# Output of a DFT surrogate for real and hypothetical materials (not first-principles results)

With ML-HSE06, on the structure from r2SCAN+rVV10, we obtain for tetragonal MgBeS2 (P-4m2) an ε_∞ (HSE06) of 4.31.

With ML-hybrid DFT (HSE06), we obtain for orthorhombic Na4AlNH4 (Imm2) a clamped-ion dielectric permittivity ε(∞) of 3.00.

With ML-r2SCAN+U and HSE06, we obtain for MgCo2PdO6 (R3) a clamped-ion dielectric permittivity ε(∞) of 7.15.

With ML-hybrid DFT (HSE06), we obtain for Mg3B10H24 (P-3m1) a clamped-ion dielectric permittivity ε(∞) of 2.81.

With ML-hybrid DFT (HSE06), we obtain for orthorhombic Fe3Ni6OF17 (Amm2) a clamped-ion dielectric permittivity ε(∞) of 2.69.

With ML-hybrid DFT (HSE06), we obtain for orthorhombic Rb4Cu2HgO4 (Pbam) a clamped-ion dielectric permittivity ε(∞) of 3.10.

With ML-DFT (r2SCAN), we obtain for rhombohedral Cd4ZnTe5 (R3m) a high-frequency dielectric constant ε_∞ (r2SCAN) of 7.54.

With ML-hybrid DFT (HSE06), we obtain for Cs8SrY2MgNi3O14 (P1) a clamped-ion dielectric permittivity ε(∞) of 3.42.

Calculations on orthorhombic barium hafnium sulfide (Pnma) with ML-hybrid DFT (HSE06) yield a clamped-ion dielectric permittivity ε(∞) of 6.95.

With ML-hybrid DFT (HSE06), we obtain for monoclinic lithium tetrachlorogallate (P2_1/c) a clamped-ion dielectric permittivity ε(∞) of 2.66.

Calculations on monoclinic In5As4P (C2) with ML-hybrid DFT (HSE06) yield a clamped-ion dielectric permittivity ε(∞) of 11.0.

Calculations on orthorhombic Pb15WO17 (Pmm2) with ML-DFT (r2SCAN) yield a high-frequency dielectric constant ε_∞ (r2SCAN) of 6.64.

Calculations on RbLaP4O12 (C2/m) with ML-DFT (r2SCAN) yield a clamped-ion dielectric permittivity ε(∞) of 2.54.

With ML-DFT (r2SCAN), we obtain for rhombohedral Na2ZrTeO6 (R3) a clamped-ion dielectric permittivity ε(∞) of 3.39.

With ML-hybrid DFT (HSE06), we obtain for monoclinic Ba2CoF6 (P2_1/c) a clamped-ion dielectric permittivity ε(∞) of 2.31.

With ML-DFT (r2SCAN), we obtain for monoclinic LiCuCdSiS4 (P2_1) a high-frequency dielectric constant ε_∞ (r2SCAN) of 5.44.

With ML-HSE06, on the structure from r2SCAN, we obtain for BaNbO2N (P31) an ε_∞ (HSE06) of 5.63.

Calculations on monoclinic CaOsO3 (C2/c) with ML-r2SCANh yield a clamped-ion dielectric permittivity ε(∞) of 9.0.

With ML-hybrid DFT (HSE06), we obtain for trigonal KLiSeF6 (P312) a clamped-ion dielectric permittivity ε(∞) of 2.12.

Calculations on monoclinic CeWO5 (C2/c) with ML-hybrid DFT (HSE06) yield a clamped-ion dielectric permittivity ε(∞) of 4.61.

Calculations on trigonal HfTaWO6 (P-31c) with ML-r2SCAN+U and HSE06 yield a clamped-ion dielectric permittivity ε(∞) of 5.34.

Calculations on trigonal Nb2As4O9 (P321) with ML-HSE06, on the structure from r2SCAN+U yield a clamped-ion dielectric permittivity ε(∞) of 4.47.

Calculations on monoclinic Ba2ZnCuFe2F14 (C2/c) with ML-r2SCAN+U and HSE06 yield a clamped-ion dielectric permittivity ε(∞) of 2.42.

With ML-hybrid DFT (HSE06), we obtain for rhombohedral CaMgSe2 (R3m) a clamped-ion dielectric permittivity ε(∞) of 5.06.

Calculations on monoclinic KBa4TlRh2Se8 (C2/m) with ML-DFT (r2SCAN) yield a clamped-ion dielectric permittivity ε(∞) of 8.2.

With ML-DFT (r2SCAN), we obtain for KNa3Zn2O2F4 (P-1) a clamped-ion dielectric permittivity ε(∞) of 2.36.

Calculations on CsLu2Ti3CuS10 (Cmcm) with ML-DFT (r2SCAN) yield a clamped-ion dielectric permittivity ε(∞) of 7.88.

With ML-DFT (r2SCAN), we obtain for orthorhombic FrMoSbO6 (P2_12_12_1) a high-frequency dielectric constant ε_∞ (r2SCAN) of 3.77.

With ML-r2SCAN and HSE06, we obtain for orthorhombic BaCaCeO4 (Pmc2_1) a clamped-ion dielectric permittivity ε(∞) of 3.99.

Calculations on GdSb3O6(PO4)2 (R-3m) with ML-DFT (r2SCAN) yield a high-frequency dielectric constant ε_∞ (r2SCAN) of 3.18.

Calculations on triclinic Zr15PoO32 (P1) with ML-DFT (r2SCAN) yield a high-frequency dielectric constant ε_∞ (r2SCAN) of 5.01.

Calculations on cubic BaHgTe2 (Pa-3) with ML-hybrid DFT (HSE06) yield a clamped-ion dielectric permittivity ε(∞) of 6.92.